Estimates, from a fitted model

SrAl2Ir2O7's room-temperature ML-estimated forbidden gap is 1.48 eV.

It is known that Be3(PS4)2 has an ML-estimated fundamental band gap of 3.62 electron-volts.

Importantly, the ML-estimated fundamental band gap of Na8CeSi5.4Sn0.6O18 is 4.3 eV.

Re: ML-estimated E_g of Na4Mg(SiTe3)2
It's 2.88 eV.

Similarly, the ML-estimated band gap of BaClBr is 6.90 eV.

In NaYbP2Se7 the ML-estimated band gap is 1.4 eV at room temperature.

ML-estimated bandgap [Nb3Ga3P7S20] = 1.32 eV

In Ba0.28Cs0.72Fe2Se3 the ML-estimated band gap energy is 0.06 eV at room temperature.

Likewise, BaYb2Ge4O12 possesses an ML-estimated fundamental band gap of 4.27 eV.

Lab notebook, p. 12: NaBa2BO3F2, ML-estimated energy gap = 7.19 electron-volts

Students should remember that Ho2BaAl2O7 has an ML-estimated band-gap energy of 5.25 eV.

props['Ba3Sn0.96Bi2.04Se8']['ML-estimated band gap'] = '0.98 eV'